Estimates from a network trained on simulations

According to ML-DFT-r2SCAN, cubic Ag4Hf3S8 (silver hafnium sulfide) in P213, No. 198 has a r2SCAN electronic dielectric constant of 7.9.